{"formula": "AgCuSb2S4", "sg": "C2/c", "xc": "ML-r2SCAN meta-GGA", "CBM effective mass [m₀]": 0.56}